# Predictions of a model fitted to DFT for known or invented materials (not calculations)

When monolayer PtSe2 on ZrC(100) is calculated with ML-r2SCAN+rVV10, the unrelaxed work of separation W_sep is 0.78 J/m².
When the Cu(111)/single-layer WSSe (S side down) contact is calculated with ML-r2SCAN+rVV10, the unrelaxed work of separation W_sep is 0.84 J/m².